Machine-learning estimates for known or invented materials

* CrO (#59): ML-HSE06, on the structure from r²SCAN clamped-ion dielectric permittivity ε(∞) 5.1
* Si0.25Ge0.75/Si0.96875Ge0.03125 on Si0.25Ge0.75(001): ML-HSE06+SOC (remark: this method failed a lab check) valence band discontinuity ΔE_v (positive if higher in Si₀.₂₅Ge₀.₇₅) 0.4 eV
* a-Ge₂₉Sb₁₅Se₅₆: an ML model of a learned potential density ρ 4.7 g/cm^3
* cadmium germanium arsenide (100) with an AlB2-type yttrium disilicide (101̄0) overlayer: ML-r²SCAN+rVV10 with HSE06 band edges (remark: this method failed a lab check) n-type SBH 0.1 eV
* a-Si₀.₆₈Al₀.₃₂O₁.₅₇₇N₀.₁₇₅: ML-r2SCAN meta-GGA (remark: a learned potential made the glass) per-atom formation energy -2.7 eV/atom
* C17H16OS (P-1), (001) surface: ML-r²SCAN+rVV10 ionisation energy 4.7 eV
* ε-GaSe(0001) on a germanium(111) substrate: ML-r²SCAN+rVV10 (remark: this method failed a lab check) interface separation energy 0.4 J m-2
* HgCdPBr (#51): ML-r²SCAN+rVV10 formation energy per atom -0.4 eV/atom